Surrogate-model predictions

Crystal & Theory & Remark & W$_{sep}$ [J/m²] \\
\hline
film of I4/mmm In(101) on I$\bar{4}$2d CuGaSe$_2$(101) & ML-predicted r2SCAN+rVV10 & this method failed a lab check: work of separation & 0.73 \\
strontium titanate (110) (Pm-3m)/potassium hexachloroplatinate (110) (Fm-3m) & ML-predicted r2SCAN+rVV10 & - & 0.37 \\